According to ML-r2SCAN with HSE06 band edges, O_{i} in CaBeP2O7 (P-1) (remark: further charges may be stable) has an acceptor level (-/0) above E_v of 2.86 eV. At the ML-DFT (LDA) level, Cs4Zn2PbGe (P212121) shows a heat of formation of -0.18 eV atom⁻¹. At the ML-DFT-r2SCAN level, SiGeP4O14 (Pmn21) shows a total (electronic + ionic) dielectric constant of 5.61. According to ML-DFT-r2SCAN, Ni3InGeS2 (R-3m) has a heat of formation of -0.40 eV atom⁻¹. According to ML-DFT-r2SCAN, Rb2TiBe3Zn4Te5S5 (P-1) has an optical dielectric constant calculated with r2SCAN of 6.12. At the ML-DFT-r2SCAN level, amorphous SiO2/HfO2 with an oxide layer of 50% Mg and 50% Yb, at 10.9×10¹⁴ cations/cm² (remark: a learned potential made the glass; this method failed a lab check; the HfO2 is largely crystalline) shows a shift in threshold voltage of -0.306 V. According to ML-DFT-r2SCAN, Co alloyed with Li (T = 400 K) has a segregation free energy at grain boundaries (ΔF_seg) of -0.28 eV. At the ML-r2SCAN+rVV10 with HSE06 band edges level, the Ba2ZnN2(101) (I4/mmm)/PbS(100) (Fm-3m) interface shows a valence band offset (Ba2ZnN2 relative to PbS) of -0.33 eV. According to ML-r2SCAN+rVV10, amorphous InBiOxNy (In:Bi = 94:6, O:N = 60:40) (remark: a learned potential made the glass) has a ρ of 6.92 g/cm^3. At the ML-r2SCAN+rVV10 with HSE06 band edges level, a CoAl(110)/C(111) (diamond structure) stack shows a barrier height Φ_Bn of 4.00 eV. At the ML-r2SCAN+rVV10 level, K(IO3)(SeO4) (P21) shows a bulk modulus K of 27.9 GPa. At the ML-r2SCAN+rVV10 level, SrS(100) (Fm-3m) with a TaB2(10-11) (P6/mmm) overlayer (remark: this method failed a lab check) shows a work per unit area to separate the interface into two free surfaces of 0.80 J m⁻². According to ML-r2SCAN+rVV10, ScAl3(111) (Pm-3m) with a PbI2(0001) (P63mc) overlayer (remark: this method failed a lab check) has a work per unit area to separate the interface into two free surfaces of 0.35 J m⁻². At the ML-r2SCAN+rVV10 level, PbZrO3(001) (Pbam) with a TiAl3(001) (I4/mmm) overlayer (remark: this method failed a lab check) shows a work per unit area to separate the interface into two free surfaces of 2.00 J m⁻². According to ML-DFT-r2SCAN, the (0001) surface plane of Li3Mg6Zn26Cd18 (P3) has a workfunction of 3.99 eV. According to ML-DFT-r2SCAN, RhP2 (P21/c) (temp. 300 K) has a κ_lat without phonon-isotope scattering of 47 W/(m K). According to ML-DFT-r2SCAN, CuNi2Zn (Fm-3m) has an electrical resistivity at 300 K of 3.57 uOhm cm. According to ML-DFT-r2SCAN, Tl3BiMo2O9 (P-3m1) has a m_h* of 0.66 m_0. At the ML-DD-RSH-CAM level, As on S's site in BaS2 (C2/c) (remark: further charges may be stable) shows a donor level (0/+) above E_v of 1.13 eV. At the ML-DFT-r2SCAN level, Tc3Y on amorphous ZrO2 (remark: a learned potential made the glass) shows a work of adhesion W_ad for rigid separation of 3.63 J m⁻². At the ML-r2SCAN+U level, PbNi(SO4)2 (C2/m) shows a m_h* of 3.8 m_0. According to ML-DFT-r2SCAN, the (0001) surface of Hf4Hg3TlN2 (P-3m1) has a workfunction of 4.39 eV. At the ML-DFT-r2SCAN level, ZnInGaAsPS (Cm) (temp. 300 K) shows a κ_lat without phonon-isotope scattering of 14.8 W/(m K). At the ML-r2SCAN+rVV10 level, amorphous Si0.72Ge0.28O2 (remark: a learned potential made the glass) shows a Young's modulus E of 61 GPa.